Estimates from a network trained on simulations for materials that may not exist (not calculations):

1. CsTi4O6 in P-4m2: ML-r2SCAN total magnetic moment per atom 0.00 μB/atom
2. Pd(SbF4)F in P4/n: ML-r2SCAN total magnetic moment per atom 0.00 μB/atom
3. Li7Mg8B18F2 in P-3m1: ML-r2SCAN total magnetic moment per atom 0.00 μB/atom
4. La2WO3 in P-1: ML-r2SCAN total magnetic moment per atom 0.00 μB/atom
5. CaLaAu4 in I-4m2: ML-r2SCAN total magnetic moment per atom 0.00 μB/atom
6. Fe3Mg7 in C2/m: ML-r2SCAN total magnetic moment per atom 0.27 μB/atom
7. Mn2IrAl in P4/mmm: ML-r2SCAN total magnetic moment per atom 0.00 μB/atom
8. Ti3Co2Al2 in R-3m: ML-r2SCAN total magnetic moment per atom 0.03 μB/atom
9. Hf5C2N2 in P-1: ML-r2SCAN total magnetic moment per atom 0.00 μB/atom
10. Y2V2FeCu in P2/m: ML-r2SCAN total magnetic moment per atom 0.00 μB/atom
11. SrCrFe3Si2O11 in P1: ML-HSE06 total magnetic moment per atom 0.00 μB/atom
12. Ca5Bi6Se8Cl12 in Immm: ML-HSE06 total magnetic moment per atom 0.00 μB/atom